Estimated by a model fitted to DFT

m-zirconium dioxide, pair made of Co at an interstitial site and Zr-site Ga by ML-estimated hybrid DFT (HSE06) (remark: shallow levels aren't counted) -> transition level above valence band (+2/+1) 1.56 eV
zinc-blende gallium(III) phosphide [F-43m], pair made of P-site Te and Ga-site Mn by estimated hybrid DFT (HSE06) (remark: shallow levels aren't counted) -> transition level below conduction band (0/-1) 0.48 eV
4H-silicon carbide [P63mc], pair made of Fe at an interstitial site and Si-site Be by ML-hybrid DFT (HSE06) (remark: shallow levels aren't counted) -> transition level above valence band (+1/0) 0.53 eV
monoclinic hafnia [P21/c], pair made of Na at an interstitial site and Hf-site Lu by surrogate hybrid DFT (HSE06) -> binding energy (positive if they attract) (between neutral defects) 5.35 eV
sinoite (disilicon dinitride oxide), pair made of H at an interstitial site and Si-site Sc by surrogate hybrid DFT (HSE06) -> binding energy (positive if they attract) (Fermi level at mid-gap) 1.52 eV
hexagonal La2O3 [P-3m1], C on La's site next to interstitial Ni by surrogate hybrid DFT (HSE06) (remark: shallow levels aren't counted) -> transition level above valence band (+3/+2) 2.21 eV
alpha-gallium(III) nitride, pair made of Ga-site Sr and Ga-site Nb by estimated hybrid DFT (HSE06) -> binding energy (positive if they attract) (Nb_Ga(+1) + Sr_Ga(-1) → Nb_Ga–Sr_Ga(0)) 0.72 eV
boron nitride (BN) [F-43m], vacancy-assisted diffusion of substitutional Cl on N sites, zinc-blende, q=+3 by ML-DFT (r2SCAN) -> migration barrier 6.89 eV